Surrogate-model predictions

Q: What does surrogate hybrid DFT (HSE06) give for Ba on Hf's site next to a vacancy of Hf in monoclinic HfO2 [P21/c] (remark: shallow levels aren't counted)?
A: The E(0/-2) - E$_{VBM}$ is 1.79 eV.